Estimates for ideal, clean interfaces

At the ML-estimated r2SCAN+rVV10 level, Fm3̄m La (111) deposited on Pm3̄m MgPd (100) shows a work of separation of 3.2 J m⁻². According to ML-estimated r2SCAN+rVV10, P2₁2₁2₁ KAs (001) deposited on Pnma Ca₃AsN (100) has a work of separation of 0.7 J m⁻². According to ML-estimated r2SCAN+rVV10, Fm-3m Co2MnAl(100) on I4/mcm Mo2B(001) has a work of separation of 5.6 J m⁻². According to ML-estimated r2SCAN+rVV10, R3̄m PtCoO₂ (011̄2) deposited on Fm3̄m Co₂MnSi (110) has a work of separation of 2.7 J m⁻². At the ML-estimated r2SCAN+rVV10 level, P4/mmm NbIr (110) deposited on P4/nmm LaSF (101) (remark: this method failed a lab check: work of separation) shows a work of separation of 2.2 J m⁻². According to ML-estimated r2SCAN+rVV10, I4/mmm NbPd₃ (001) deposited on I4/mcm Cr₅B₃ (001) has a work of separation of 5.9 J m⁻². At the ML-estimated r2SCAN+rVV10 level, Fd3̄m YPt₂ (100) deposited on Fd3̄m Si (100) (remark: this method failed a lab check: work of separation) shows a work of separation of 3.3 J m⁻². At the ML-estimated r2SCAN+rVV10 level, Pm-3n Nb3Au(111) on Cmcm Fe3Al2Si4(010) shows a work of separation of 4.1 J m⁻².